{"formula": "ordered Cu7Si1.5Ge1.5As", "sg": "#87", "xc": "ML-DFT (r2SCAN)", "shear modulus of elasticity [GPa]": 40.6}
{"formula": "amorphous B74Co17Na9 oxide", "xc": "ML-r2SCAN+rVV10", "remark": "a learned potential made the glass", "energy of formation from the elements [eV/atom]": -2.41}
{"formula": "Pm-3m PrMg(110) on P-3m1 BaMg2P2(10-11)", "xc": "ML-r2SCAN+rVV10 with HSE06 band edges", "remark": "this method failed a lab check; 4f levels left out", "Schottky barrier to the conduction band [eV]": 0.11}
{"formula": "KMgScF6", "sg": "P-31c", "xc": "ML-DFT (r2SCAN)", "remark": "without LO-TO splitting", "top zone-centre optical mode [cm-1]": 567}
{"formula": "Ti3Cu4–ZnO(0001) interface", "xc": "ML-r2SCAN with HSE06 band edges", "remark": "this method failed a lab check", "Schottky barrier to the conduction band [eV]": -0.68}
{"formula": "Pd2Ge(010) surface", "sg": "#62", "xc": "ML-DFT (r2SCAN)", "work function [eV]": 4.73}
{"formula": "amorphous HfO2/crystalline W3Lu interface", "xc": "ML-DFT (r2SCAN)", "remark": "a learned potential made the glass; this method failed a lab check", "EWF [eV]": 3.67}
{"formula": "melt-quenched amorphous Sb28Se49S23 (at.%)", "xc": "ML-DFT (r2SCAN)", "remark": "a learned potential made the glass", "ε(0)": 19.9}
{"formula": "Cu3Au(111) contact to 1L WSSe (Se side down)", "xc": "ML-r2SCAN+rVV10", "work of separation without relaxation [J m⁻²]": 0.65}
{"formula": "orthorhombic Ru5Si3(100) on a TiO2(100) (P42/mnm) substrate", "xc": "ML-r2SCAN+rVV10 with HSE06 band edges", "remark": "this method failed a lab check", "Schottky barrier to the conduction band [eV]": 0.51}
{"formula": "face-centered cubic platinum", "case": "dilute Mn solute", "xc": "ML-DFT (r2SCAN)", "solution energy relative to the elemental solute [eV]": -2.15}
{"formula": "Ni21Ge8", "sg": "#88", "xc": "ML-DFT (r2SCAN)", "estimated band-gap energy [eV]": 0.00}
{"formula": "Al0.75Ga0.25As0.4375P0.5625/Al0.875Ga0.125As0.625P0.375 on GaAs(001)", "xc": "ML-HSE06 + spin-orbit coupling", "remark": "this method failed a lab check", "valence band step from Al0.875Ga0.125As0.625P0.375 to Al0.75Ga0.25As0.4375P0.5625 [eV]": 0.02}
{"formula": "Sn10Nb2O4F25", "sg": "#1", "xc": "ML-DFT (r2SCAN)", "effective hole mass [mₑ]": 11.5}
{"formula": "RhPdCuCa8", "sg": "#216", "xc": "ML-DFT (r2SCAN)", "remark": "without LO-TO splitting", "top zone-centre optical mode [cm-1]": 212}
{"formula": "SnCd11Mg4S16", "sg": "#121", "xc": "ML-GW (G0W0@r2SCAN)", "estimated band-gap energy [eV]": 1.63}
{"formula": "V7CrAg8F48", "sg": "#12", "xc": "ML-DFT (r2SCAN)", "remark": "without LO-TO splitting", "top zone-centre optical mode [cm-1]": 726}
{"formula": "K2Te (potassium telluride)", "sg": "#225", "case": "point defect H_i", "xc": "an ML model of the study of a defect (r2SCAN, against HSE06's band edges)", "remark": "further charges may be stable", "E_form (mid-gap Fermi level, growth conditions favoring the defect) [eV]": 1.88}
{"formula": "film of W(110) (Im-3m) on tetragonal SnO2(100), coincidence cell 2", "xc": "ML-r2SCAN+rVV10", "remark": "this method failed a lab check", "work of separation W_sep [J m⁻²]": 3.78}
{"formula": "orthorhombic Bi2Al4O9(100)/cubic RbF(100)", "xc": "ML-r2SCAN+rVV10 with HSE06 band edges", "valence band step from RbF to Bi2Al4O9 [eV]": 2.32}
{"formula": "InIrSc2", "sg": "#216", "xc": "ML-DFT (r2SCAN)", "shear modulus of elasticity [GPa]": 38.2}
{"formula": "Al0.9375In0.0625N/In0.1875Al0.375Ga0.4375N on GaN(0001)", "xc": "ML-HSE06 + spin-orbit coupling", "remark": "this method failed a lab check", "conduction band step from In0.0625Al0.9375N to In0.1875Al0.375Ga0.4375N [eV]": -1.11}
{"formula": "melt-quenched amorphous Ni51Pd25La7N17 (at.%)", "xc": "ML-DFT (r2SCAN)", "remark": "a learned potential made the glass", "material density [g/cm³]": 8.73}
{"formula": "melt-quenched amorphous Zr5Ge5Te20Se70 (at.%)", "xc": "ML-r2SCAN+rVV10", "remark": "a learned potential made the glass", "material density [g/cm³]": 4.66}